Task: estimate the ML-r2SCAN+rVV10 with HSE06 band edges result for La replacing Ca in Ca₃P₂O₈ [#14] (under the most favorable growth conditions for the defect) (remark: further charges may be stable).
Answer: formation energy with the Fermi level at midgap -0.20 eV

Q: What does ML-r2SCAN with HSE06 band edges give for an Y-site vacancy in YGG (yttrium gallium garnet) (under the most favorable growth conditions for the defect) (remark: further charges may be stable)?
A: The formation energy with the Fermi level at midgap is 3.78 eV.

Q: What does ML-r2SCAN with HSE06 band edges give for the Cl interstitial in AuPaP₂O₈ [#12] (under the most favorable growth conditions for the defect) (remark: further charges may be stable)?
A: The formation energy with the Fermi level at midgap is 1.65 eV.

Q: What does an ML model of the study of a defect (r2SCAN+rVV10, against HSE06's band edges) give for the H interstitial in SnMgCa₃Te₅ [#156] (remark: further charges may be stable)?
A: The defect formation energy E_f (E_F at midgap, most favorable chemical potentials) is 1.22 eV.

Task: estimate the ML-r2SCAN with HSE06 band edges result for the H interstitial in TlF₃ (thallium(III) fluoride) [#71] (under the most favorable growth conditions for the defect) (remark: further charges may be stable).
Answer: formation energy with the Fermi level at midgap -0.77 eV

Q: What does ML-r2SCAN with HSE06 band edges give for a native O interstitial in TiPbNaRbO₄ [#2] (under the most favorable growth conditions for the defect) (remark: further charges may be stable)?
A: The formation energy with the Fermi level at midgap is 1.24 eV.

Task: estimate the ML-r2SCAN+rVV10 with HSE06 band edges result for Cl replacing S in MnAg₂SiS₄ [#121] (under the most favorable growth conditions for the defect) (remark: further charges may be stable).
Answer: formation energy with the Fermi level at midgap 1.22 eV

Q: What does an ML model of the study of a defect (r2SCAN, against HSE06's band edges) give for Ni replacing Cu in ZnCu₂GeTeS₃ [#8] (remark: further charges may be stable)?
A: The defect formation energy E_f (E_F at midgap, most favorable chemical potentials) is 0.68 eV.